Machine-learning estimates, not calculations

With ML-predicted r2SCAN+rVV10, we obtain for the Ga₂O₃ (0001) [R-3c]/RbPrSe₂ (0001) [R-3m] interface a work of separation of 0.7 J/m2.